Output of a DFT surrogate for materials that may not exist:

ML-DFT (r2SCAN) run on VPdNiAu (P4mm) finished: B_0 = 171 GPa
ML-DFT (r2SCAN) run on NiTl2F6 (I4/m) finished: estimated band gap E_g = 1.20 eV
ML-r2SCAN+D3 run on a-GeTeSe (atomic ratio Ge:Te:Se = 11:72:17) (remark: a learned potential made the glass) finished: per-atom formation energy = 0.06 eV/atom
ML-r2SCAN+rVV10 run on TaIr5 (P4/mmm), (113) surface finished: workfunction = 5.23 eV